tetragonal Mg4As2ClBr [#121]
functional: ML-r2SCAN+rVV10
bulk modulus: 35 GPa

NbVS4 [Pm], (10-1) surface
functional: ML-r2SCAN+rVV10
surface energy γ: 0.4 J m-2

tetragonal Ag6SiO4(SO4) [#141], point defect Ti_Si
functional: an ML model of the study of a defect (r2SCAN, against HSE06's band edges)
remark: further charges may be stable
mid-gap defect formation energy in the most favourable chemical-potential limit: 0.8 eV

GaN(0001)–ZrN interface
functional: ML-r2SCAN with HSE06 band edges
remark: this method failed a lab check
n-type SBH: 1.0 eV

LaRhO3(001)/AlP(110) interface
functional: ML-r2SCAN+rVV10
remark: this method failed a lab check
ideal work of separation: 2.5 J m-2

cubic Ba2MgIrO6 [#225], T = 300 K
functional: ML-r2SCAN
lattice thermal conductivity κ_l in the absence of isotopic disorder: 8 W/m·K

junction between Ba0.5Pb0.5Hf0.75Ti0.25O3 and YGaO3, pseudomorphic on SrTiO3(001)
functional: an ML model of a dielectric-dependent hybrid with spin–orbit coupling
remark: this method failed a lab check
valence band offset of the first layer with respect to the second layer: 0.9 eV

crystalline HfN on amorphous SiO2
functional: ML-r2SCAN
remark: a learned potential made the glass; this method failed a lab check
EWF: 4.7 eV